| Crystal | Symmetry | Case | Functional | Remark | Result |
|---|---|---|---|---|---|
| SrIn$_2$SnBr$_6$ | P2$_1$/c | - | ML-r2SCAN+rVV10 | - | average electron effective mass 0.73 m_0 |
| O$_2$Al$_{13}$ | P$\bar{1}$ | (101) surface | ML-DFT-r2SCAN | - | γ$_{surf}$ 0.84 J m⁻² |
| Ti$_4$CIn$_2$ | Pbam | - | ML-DFT-r2SCAN | - | formation energy -0.45 eV/atom |
| Zr$_4$Al$_2$S | C2/m | (20$\bar{3}$) surface | ML-DFT-r2SCAN | - | E$_{vac}$ − E$_F$ 3.81 eV |
| P10H24GaN3 | P-1 | - | ML-r2SCAN+rVV10 | - | average electron effective mass 1.77 m_0 |
| crystalline HfN on amorphous HfO2 | - | - | ML-DFT-r2SCAN | a learned potential made the glass; this method failed a lab check | EWF 3.55 eV |
| Lu$_2$PtSn$_6$ | Cmce | - | ML-DFT-r2SCAN | - | bulk elastic modulus 78 GPa |
| largely disordered Al3Mg on amorphous HfO2 | - | - | ML-DFT-r2SCAN | a learned potential made the glass; this method failed a lab check | EWF 3.42 eV |
| NbC on GaAs(001) | - | - | ML-DFT-r2SCAN | - | interfacial energy per unit area (γ$_{int}$) 0.84 J m⁻² |
| Hf$_9$CuSn$_3$Pt$_3$ | P4$_2$/n | neutral vacant Hf site, Hf-rich conditions | ML-DFT-r2SCAN | - | ΔE$_f$ 2.09 eV |
| BaMg2Sb2 | P-3m1 | Ce on Mg's site, in the growth that favours it most | ML-r2SCAN+rVV10 with HSE06 band edges | further charges may be stable | formation energy ΔE$_f$ with the Fermi level at the center of the bandgap 0.93 eV |
| TiNi$_2$Zn$_{10}$ | Cmcm | - | ML-DFT-r2SCAN | - | formation energy -0.16 eV/atom |